Surrogate-model predictions

trimolybdenum silicide (110) [Pm-3n]/SmRh(110) [Pm-3m] interface by ML-predicted r2SCAN+rVV10 -> work of separation 3.9 J/m²
Fm-3m Rh(111) on R-3m Bi(0001) by ML-predicted r2SCAN+rVV10 -> work of separation 1.6 J/m²
molybdenum(110) [Im-3m]/PtSb(10-10) [P63/mmc] interface by ML-predicted r2SCAN+rVV10 -> work of separation 2.8 J/m²
tantalum hemicarbide (01-11) [P-3m1]/LaRh(010) [Cmcm] interface by ML-predicted r2SCAN+rVV10 -> work of separation 2.5 J/m²